Calculated results with some random noise added

wurtzite AlN [P63mc], B on Al's site next to a vacancy of N by approximate HSE06 (remark: B_Al–v_N can rearrange into a lower defect) => E(0/1-) - E$_{VBM}$ 5.18 eV
ordered Hf$_{0.5}$Zr$_{0.5}$O$_2$ [Pc, monoclinic], nearest-neighbor Y$_{Zr}$–Sr$_{Hf}$ pair, alloy in an ordered configuration by approximate HSE06 (remark: the host may rearrange around Sr_Hf–Y_Zr(0)) => E(0/1-) - E$_{VBM}$ 1.1 eV
monoclinic zirconium(IV) oxide, nearest-neighbor Ta$_{Zr}$–N$_{O}$ pair by approximate HSE06 (remark: N_O–Ta_Zr(+8) may not be converged; N_O–Ta_Zr(+6) may not be converged) => E(8+/6+) - E$_{VBM}$ -0.25 eV
monoclinic HfO2 [P21/c], W on Hf's site next to a vacancy of Hf by approximate HSE06 (remark: W_Hf–v_Hf can rearrange into a lower defect) => E(2-/3-) - E$_{VBM}$ 3.64 eV
3C-carborundum, nearest-neighbor P$_{Si}$–O$_{C}$ pair by approximate HSE06 => E(3+/2+) - E$_{VBM}$ 0.07 eV
bixbyite diindium trioxide [Ia$\bar{3}$, cubic], nearest-neighbor O$_{i}$–O$_{i}$ pair by approximate HSE06 => E(0/2-) - E$_{VBM}$ 2.12 eV
β-gallium sesquioxide, nearest-neighbor Ge$_{Ga}$–F$_{O}$ pair by approximate HSE06 => E(2+/0) - E$_{VBM}$ 3.36 eV
diamond (carbon), nearest-neighbor C$_{i}$–As$_{C}$ pair by approximate HSE06 => E(0/1-) - E$_{VBM}$ 4.41 eV